Estimated by a model fitted to DFT

polar orthorhombic HfO2, complex of Na in place of one Hf atom and Nb substituting for Hf; surrogate HSE06; complex binding energy, Na_Hf(0) + Nb_Hf(+1) → Na_Hf–Nb_Hf(+1): 0.36 eV
h-BN (space group P63/mmc), nearest-neighbour pair of O at a site normally held by N and As substituting for N; ML-HSE06; pair binding energy (As_N(0) + O_N(0) → As_N–O_N(0)): 0.98 eV